# Surrogate-model predictions for materials that may not exist

When GaSeBr (11$\bar{2}$0) (P3m1) is calculated with ML-r²SCAN, the specific surface energy is 0.30 J/m².
We ran ML-r2SCAN+rVV10 on Li$_{6}$Bi$_{2}$SbI$_{3}$ (C2/m) and found that its E$_{form}$ is -0.88 eV atom⁻¹.
We ran ML-r2SCAN+rVV10 on a film of TbZn(110) (Pm$\bar{3}$m) on Ta$_{2}$N(0001) (P$\bar{3}$1m) (remark: this method failed a lab check) and found that its work of separation W$_{sep}$ is 3.56 J/m².
When Zn3Ti2Se3S4 (P-3) is calculated with ML-HSE06, the predicted band gap is 0.69 eV.